# Properties predicted by machine learning for known or invented materials

According to ML-r²SCAN+rVV10 with HSE06 band edges, Sr (001) on a Ta$_{3}$N$_{5}$ (110) substrate has an n-type SBH of 0.08 eV.

At the ML-r²SCAN+U and HSE06 level, CaFeF6 (P-1) shows an electronic contribution to the dielectric constant of 2.48.

At the ML-r²SCAN+rVV10 with HSE06 band edges level, Sb(0001) on SrF2(110) (fluorite structure) shows an n-type SBH of 5.05 eV.

At the ML-r2SCAN meta-GGA level, Hf$_{5}$Ag$_{2}$N$_{6}$ (#166) shows an elastic shear modulus of 71 GPa.